Crystal, Method, Shortest distance across [Å]
silver bromide (100) on top of MgPd(110), ML-r²SCAN+rVV10, 2.6
P63/mmc WB2(10-12) on Fm-3m RbF(100), ML-r²SCAN+rVV10, 2.2